1. melt-quenched amorphous AlTeSe (atomic ratio Al:Te:Se = 7:48:45): ML-r²SCAN+rVV10 (remark: a learned potential made the glass) density 5.0 g cm⁻³